Neural-network predictions (not simulated directly)

Crystal  Symmetry  Theory  Formation energy from the elements [eV/atom]
Sc₃Zr₅C₈  R3̄m  ML-DFT (r2SCAN)  -0.75
ScZrO₂  R3̄m  ML-DFT-PBEsol  -2.83
CaHfP₁₈Ir₄Rh₃  P4/mmm  ML-DFT (r2SCAN)  -0.72
W5N6  P6322  ML-DFT (r2SCAN)  -0.49